Estimates from a network trained on simulations for possibly hypothetical materials.

1. I6Na2O18Ti (R-3, #148): ML-HSE06 hybrid DFT estimated electronic band gap 4.05 eV
2. ordered AlSb0.75As0.25 (I-42m, #121): ML-r²SCAN+rVV10 modulus of rigidity 34.6 GPa
3. Pt3As2Se9 (P31m): ML-r2SCAN meta-GGA (remark: without LO-TO splitting) highest-frequency Γ mode without LO–TO splitting 258 cm-1
4. a-(TeO2)0.67(SnO2)0.22(TiO2)0.11: ML-r²SCAN+rVV10 (remark: a learned potential made the glass) Young's modulus of elasticity 57 GPa